1. bismuth silver telluride (Bi4Ag3Te) [#6]: ML-PBEsol electron-phonon resistivity at 300 K 48 uOhm cm
2. americium sulfide (Am2S3) [#164]: ML-PBEsol electron-phonon resistivity at 300 K 85 uOhm cm